Surrogate-model predictions

formula & space group & system & theory & remark & result \\
\hline
monoclinic HfO2 & - & interstitial Cu atom adjacent to one W atom in place of a host Hf atom & estimated HSE06 & shallow levels aren't counted & ε(+1/0) above the valence band maximum 4.42 eV \\
4H-SiC & P63mc & substitutional Be on the Si site in the first coordination shell of substitutional Cl on the Si site & ML-HSE06 & shallow levels aren't counted & -1/-2 charge-state transition energy above the VBM 2.94 eV \\